Approximate values from a learned model for known or invented materials (not calculations):

ML-r2SCAN+rVV10 predicts that C3H7N9O (P-1, no. 2) has an electron band mass of 9.0 m₀.
ML-r2SCAN predicts that CuFr2F8 (I4/mmm, no. 139) has an electron band mass of 7.7 m₀.
ML-r2SCAN+rVV10 gives Mn2Ba2Sb2S (P63/mmc, no. 194) an electron band mass of 0.54 m₀.
ML-r2SCAN predicts that Mn8Ca5Sr3O24 (Pm, no. 6) has an electron band mass of 0.53 m₀.
ML-r2SCAN predicts that AgAlSn2O6 (R3) has an electron band mass of 0.276 m₀.
ML-r2SCAN+rVV10 predicts that Cd6Ca11Sb12 (C2/m, no. 12) has an electron band mass of 0.45 m₀.
ML-r2SCAN gives ScTa3O9 (P1) an electron band mass of 1.18 m₀.
ML-r2SCAN predicts that Sb4Se5O5 (P-1) has an electron band mass of 0.55 m₀.
ML-r2SCAN+rVV10 gives Cs2AuBr4 (P4/mmm) an electron band mass of 5.6 m₀.
ML-r2SCAN+U predicts that MnCa5O6 (C2/m, no. 12) has an electron band mass of 0.71 m₀.
ML-r2SCAN gives Ti3Sr2O8 (Pmmn, no. 59) an electron band mass of 1.61 m₀.
ML-r2SCAN+D4, without spin-orbit coupling, over all directions gives In5TlS7 (P21/m, no. 11) an electron band mass of 0.45 m₀.
ML-r2SCAN+U gives Ni5V7Sb3O30 (R-3m, no. 166) an electron band mass of 8.0 m₀.
ML-r2SCAN gives Mo2GaAgO8 (P-3m1, no. 164) an electron band mass of 4.3 m₀.
ML-r2SCAN+rVV10 predicts that Zn3Sr3Te4S2 (P212121, no. 19) has an electron band mass of 0.37 m₀.
ML-r2SCAN predicts that EuZrSi2O7 (C2) has an electron band mass of 1.81 m₀.